Rough figures, taken from calculations and perturbed at random.

Question: For a W-on-Hf substitution (W$_{\mathrm{Hf}}$) in HfO$_2$ (Pca2$_1$, no. 29), what is the (+2/+1) level relative to the valence band maximum in approximate DFT-HSE06? Answer: 2.95 eV.
The entry for a Sn-on-Zn substitution (Sn$_{\mathrm{Zn}}$) in wurtzite ZnO records the approximate DFT-HSE06 (+2/+1) level relative to the valence band maximum as 2.24 eV.
The approximate DFT-HSE06 result for the (+2/0) level relative to the valence band maximum of an Ag-on-Cd substitution complexed with an As-on-Te substitution (Ag$_{\mathrm{Cd}}$–As$_{\mathrm{Te}}$) in zinc-blende CdTe (remark: the host may rearrange around Ag_Cd–As_Te(0)) is -0.16 eV.
The approximate DFT-r2SCAN prediction for the (+1/0) level relative to the valence band maximum of a F-on-O substitution complexed with a vacancy on the Hf sublattice (F$_{\mathrm{O}}$–V$_{\mathrm{Hf}}$) in ferroelectric orthorhombic HfO$_2$ (remark: F_O–v_Hf(+1) can rearrange into a lower defect; the host may rearrange around F_O–v_Hf(+1); the host may rearrange around F_O–v_Hf(0); F_O–v_Hf can rearrange into a lower defect) is about 0.2 eV.
For Ga on Si's site next to P on Si's site in alpha-quartz SiO2 (P3221), we find the approximate DFT-HSE06 (+1/0) level relative to the valence band maximum to be about 0.4 eV.
